Please note that all values here are machine-learned estimates of the indicated method's results, not actual calculations or measurements. Some random noise has been added.

Based on ML-estimated r2SCAN+rVV10, the relaxed separation work for NiGe(011) (MnP structure) covered first with B at a dose of 8.4e14 cm^-2 and then with Cr(110) (remark: this method has passed no lab check, and failed one on pairs that react) is estimated at 3.3 J/m2.
The value we adopt for the ML-estimated r2SCAN+rVV10 interfacial work of separation of RuAl(110) on YAlO3(100) (orthorhombic perovskite structure) with Cr at an areal density of 10.5 nm^-2 between them (remark: this method failed a lab check: a work of adhesion's change between two substrates) is about 1.99 J/m2.
The energy of segregation (dopant at the optimal interface site minus dopant in the semiconductor) for N substituting for Si at the boundary between Si(111) and a film of TiOs (remark: an idealized interface), according to ML-estimated r2SCAN, is about -3.3 eV.
The table lists the ML-estimated HSE06 interstitial trapping energy (energy before capture minus energy after, neutral charge states throughout) for an extra S atom between lattice sites held at the InV complex in Ge (Fd-3m) as 3.4 eV.
Turning to Ru(0001) on MgGa2O4(001) (spinel structure) with Cr at a dose of 9.4e14 cm^-2 where the two meet (remark: this method failed a lab check: a work of adhesion's change between two substrates), the ML-estimated r2SCAN+rVV10 work of separation (relaxed separated slabs minus the joined interface, per unit area, with the impurity on its preferred side) amounts to 2.21 J/m2.
Property: interface segregation energy (lowest-energy interface site minus semiconductor bulk site); system: a single C interstitial at an interface site in the Rh (fcc)/Ge(110) stack (remark: an idealized interface); ML-estimated r2SCAN value: -1.9 eV.
Within ML-estimated r2SCAN+rVV10, the work of separation for the Pb(001)/NiSi(011) (MnP structure) stack with N at 4.5 atoms per nm² between the layers (remark: this method has passed no lab check, and failed one on pairs that react) comes to 1.3 J/m².
Method: ML-estimated HSE06; property: binding energy (neutral pair relative to its separate neutral parts, positive if bound); structure: one Cl atom in place of a host O atom in the first coordination shell of Be substituting for Al in LaAlO3 (R-3c); value: 5.3 eV.
Checked the ML-estimated HSE06 pair stabilization energy (energy saved by combining two neutral defects into a neutral complex) for the first-neighbour pair formed by Zr at an interstitial site and one Ru atom in an interstitial position in SiGe, ordered as zinc blende (the real alloy is random) and got 1.4 eV.
When the CuAu(101)/Ti-ended aluminium diboride-type TiB2(0001) interface after the addition of a sheet density of 5.3e14 Cl atoms per cm² (remark: not checked against measurements) is treated with ML-estimated r2SCAN, the relaxed work of adhesion is 0.6 J/m2.
The value we adopt for the ML-estimated HSE06 defect-pair binding energy (all species neutral, positive for attraction) of the Ba-on-Si substitution paired with Al at an interstitial site at nearest-neighbour distance in silicon is about 2.8 eV.
With exchange and correlation described by ML-estimated HSE06, the defect-pair binding energy (all species neutral, positive for attraction) for the 1NN complex of the C interstitial with an empty Te lattice site in CdTe (F-43m) is 2.9 eV.
The separation energy per unit area (after relaxation, impurity kept on the side that minimizes the energy) that ML-estimated r2SCAN assigns to the Ni(111)/PtCoO2(01-12) (delafossite structure) stack with Al at a coverage of 0.62 ML between the layers (remark: not checked against measurements) is 3.1 J/m2.
The entry for one F atom in an interstitial position at the Ge(001) face beneath a layer of Mo8P5 (remark: an idealized interface) records the ML-estimated r2SCAN interface segregation energy (referenced to the dopant inside the semiconductor, negative if the best interface site attracts it) as -0.8 eV.
When interstitial vanadium next to substitutional N on the Ge site in germanium is treated with ML-estimated HSE06, the binding energy (neutral pair relative to its separate neutral parts, positive if bound) is 3.2 eV.
Q: What is the ML-estimated r2SCAN minimum segregation energy (interface minus semiconductor interior, at the most favourable site) for substitutional Al at the interface between AuCu3 and Si(001) (remark: an idealized interface)? A: -0.8 eV.
In the case of the Fe interstitial at the buried interface of Zn-covered Si(001) (remark: an idealized interface), the best-site segregation energy (interface minus semiconductor interior) from ML-estimated r2SCAN is -1.7 eV.
